Crystal & Symmetry & Method & Remark & Result \\
\hline
Ta₂B/O-terminated diamond(111) Schottky contact & - & ML-r2SCAN & - & interface energy -4.62 J/m2 \\
SnF₄(001) on a GaAs(110) substrate & - & ML-r2SCAN+rVV10 with HSE06 band edges & - & valence band offset ΔEv (positive if lower in GaAs) -5.44 eV \\
GaAsP (P content 25%)/In₀.₅₆₂₅Ga₀.₄₃₇₅As₀.₁₂₅P₀.₈₇₅ on GaAs(001) & - & ML-HSE06+SOC & this method failed a lab check & conduction band offset ΔEc (positive if lower in GaAs₀.₇₅P₀.₂₅) -0.10 eV \\
Ti₈Y₄Sr₄C₉ & Fm3̄m & ML-r2SCAN & - & E_form -0.45 eV per atom \\